Learned estimates of DFT results (not simulated directly)

When O2SrZn (Pnma) is calculated with ML-r²SCAN, the Tr(κL)/3 of the isotopically pure material at room temperature (BTE, r2SCAN functional) is 5.3 W m-1 K-1. We ran ML-r²SCAN+rVV10 on Hg(AsF6)Cl (C2) (at 300 K) and found that its lattice thermal conductivity κl in the absence of isotopic disorder is 0.72 W m-1 K-1. We ran ML-r²SCAN on Cs2CuF12Si2 (P-43m) (calculated at 300 K) and found that its lattice thermal conductivity κl in the absence of isotopic disorder is 0.81 W m-1 K-1. When AgDy3GeS7 (P6_3) (calculated at 300 K) is calculated with ML-r²SCAN, the lattice thermal conductivity κl in the absence of isotopic disorder is 1.51 W m-1 K-1. When O12Pb4TiZr3 (Cm) is calculated with ML-r²SCAN, the Tr(κL)/3 of the isotopically pure material at room temperature (BTE, r2SCAN functional) is 1.35 W m-1 K-1. When Mn5V4Cu5S6O40 (C2/m) is calculated with ML-r²SCAN, the Tr(κL)/3 of the isotopically pure material at room temperature (BTE, r2SCAN functional) is 1.82 W m-1 K-1. When BaBi2Mg2 (Fddd) is calculated with ML-r²SCAN+rVV10, the Tr(κL)/3 of the isotopically pure material at room temperature (BTE, r2SCAN functional) is 1.77 W m-1 K-1. We ran ML-r²SCAN on Bi2S3 (P2_1) (calculated at 300 K) and found that its lattice thermal conductivity κl in the absence of isotopic disorder is 0.91 W m-1 K-1.